NbN (100)/ML BiOI / ML-r2SCAN+rVV10 with HSE06 band edges (remark: this method failed a lab check) / n-type SBH: -0.77 eV
In (001)/ML GeS / ML-r2SCAN+rVV10 with HSE06 band edges (remark: this method failed a lab check) / n-type SBH: 0.85 eV
NiSi2 (110)/ML BiOCl / ML-r2SCAN+rVV10 with HSE06 band edges (remark: this method failed a lab check) / n-type SBH: -0.07 eV
Hf (0001)/ML GeSe / ML-r2SCAN+rVV10 with HSE06 band edges (remark: this method failed a lab check) / n-type SBH: 1.15 eV
Al (111)/ML MoTe2 / ML-r2SCAN+rVV10 with HSE06 band edges (remark: this method failed a lab check) / n-type SBH: 0.45 eV
TaN (110)/ML MoSSe (S side down) / ML-r2SCAN+rVV10 with HSE06 band edges (remark: this method failed a lab check) / n-type SBH: 0.52 eV
PdBi2/ML GeSe / ML-r2SCAN+rVV10 with HSE06 band edges (remark: this method failed a lab check) / n-type SBH: 0.73 eV
Ir (111)/ML Bi2Se3 / ML-r2SCAN+rVV10 with HSE06 band edges (remark: this method failed a lab check) / n-type SBH: -0.64 eV